Values estimated by a neural network for materials that may not exist (not first-principles results)

Within ML-r²SCAN+U, NaMn(SeO₄)₂ (space group R32) is found to have an electron effective mass of 5.6 mₑ.